Formula, Space group, System, Functional, Remark, Result
"Al2O3 with a Pt3Tc overlayer, with 2 interfacial O atoms per nm²", -, -, ML-r2SCAN, a learned potential made the glass; this method failed a lab check, "Φm,eff 5.43 eV"
rhombohedral CsInO2, R-3m, C(In) center, ML-DD-RSH-CAM, further charges may be stable, (0/+) level relative to the valence band maximum 4.04 eV
orthorhombic K2RuONCl5 (potassium pentachloronitrosylruthenate), Pnma, -, ML-r²SCAN+U, -, bulk elastic modulus 15.1 GPa
Re (10-10)/ML GaTe, -, -, ML-r²SCAN+rVV10, -, work of separation without relaxation 1.98 J/m²
amorphous Ba0.6Si0.4O1.2N0.13 on Si, -, -, ML-r²SCAN with hybrid band edges, a learned potential made the glass; this method failed a lab check, Ec(Ba0.6Si0.4O1.2N0.13) - Ec(Si) 1.65 eV
cubic DyHfRu4(100), F-43m, -, ML-r2SCAN, -, surface energy σ 2.35 J/m²
CsAlSi3As4, P2, -, ML-HSE06, -, electronic contribution to the dielectric constant 7.21
PtTe2/ML ZrSe2, -, -, ML-r²SCAN+rVV10 with HSE06 band edges, this method failed a lab check, barrier height ΦBn 0.23 eV
Au in Cu at 550 K, -, -, ML-r2SCAN, -, grain boundary segregation free energy -0.33 eV
hexagonal InN2Y3, P6_3/mmc, "Vac(N)^× center, N-rich growth conditions", ML-r2SCAN, -, formation enthalpy 4.61 eV
rhombohedral NaAl6C6N12H30Br, R-3, -, ML-r²SCAN+rVV10, -, me* 0.61 m₀
Os on top of diamond (111), -, -, ML-r2SCAN, -, γ_int 4.30 J/m²